{"formula": "Ca2N–ML PtS2 interface", "xc": "ML-r²SCAN+rVV10", "unrelaxed separation energy per unit area [J m-2]": 2.2}
{"formula": "monolayer WSe2 on VSe2", "xc": "ML-r²SCAN+rVV10", "unrelaxed separation energy per unit area [J m-2]": 0.3}
{"formula": "ZrSiS–ML GeSe interface", "xc": "ML-r²SCAN+rVV10", "unrelaxed separation energy per unit area [J m-2]": 0.4}
{"formula": "AuAl2 (111)–ML h-BN interface", "xc": "ML-r²SCAN+rVV10", "unrelaxed separation energy per unit area [J m-2]": 0.3}
{"formula": "monolayer MoSi2N4 on Td-WTe2", "xc": "ML-r²SCAN+rVV10", "unrelaxed separation energy per unit area [J m-2]": 0.3}
{"formula": "VN (100)–ML BiOCl interface", "xc": "ML-r²SCAN+rVV10", "unrelaxed separation energy per unit area [J m-2]": 0.4}
{"formula": "Nb (110)–ML Bi2Te3 interface", "xc": "ML-r²SCAN+rVV10", "unrelaxed separation energy per unit area [J m-2]": 3.5}
{"formula": "Cu (100)–ML GeSe interface", "xc": "ML-r²SCAN+rVV10", "unrelaxed separation energy per unit area [J m-2]": 1.3}
{"formula": "Y (0001)–ML PtSe2 interface", "xc": "ML-r²SCAN+rVV10", "unrelaxed separation energy per unit area [J m-2]": 3.2}
{"formula": "Ti3C2Cl2–ML phosphorene interface", "xc": "ML-r²SCAN+rVV10", "unrelaxed separation energy per unit area [J m-2]": 0.3}
{"formula": "monolayer ZrSe2 on 1T-TaSe2", "xc": "ML-r²SCAN+rVV10", "unrelaxed separation energy per unit area [J m-2]": 0.3}
{"formula": "monolayer PbI2 on AuAl2(111)", "xc": "ML-r²SCAN+rVV10", "unrelaxed separation energy per unit area [J m-2]": 0.3}